# Properties predicted by machine learning for real and hypothetical materials (not calculations)

LiCu4Ag3B8S16 (space group Pmmm) by ML-r2SCAN meta-GGA -> hole mass 1.67 m₀
Fe(110)/BAs(111)A stack, fit 3 by ML-r²SCAN+rVV10 (remark: this method failed a lab check) -> ideal work of separation (W$_{sep}$) 3.17 J m⁻²
monoclinic Ag$_{2}$PtO$_{3}$ (space group C2/c) by ML-r2SCAN meta-GGA -> hole mass 2.10 m₀
rhombohedral CrScI$_{6}$ (space group R-3) by ML-r²SCAN+U (remark: without LO-TO splitting) -> highest-frequency Γ mode without LO–TO splitting 250 cm⁻¹
Y5ScSb6 (space group C2/m) by ML-r²SCAN+rVV10 -> E$_{form}$ -1.34 eV per atom
monoclinic LaOF (space group P2$_{1}$/c), F–O antisite pair, charge: 0 by ML-r2SCAN meta-GGA -> formation energy of a close antisite pair 0.46 eV
Y9Si4Te18Se2 (space group P31c), (10-11) surface by ML-r²SCAN+rVV10 -> E$_{surf}$ 0.49 J m⁻²
tetragonal Rb$_{3}$Mg$_{2}$Br$_{2}$F$_{5}$ (001) (space group I4/mmm) by ML-r2SCAN meta-GGA -> E$_{vac}$ − E$_{VBM}$ 6.37 eV